Q: What does ML-r2SCAN give for RuMg2Ti in Pmmn, orthorhombic?
A: The ρλ is 19 ×10⁻¹⁶ Ω m².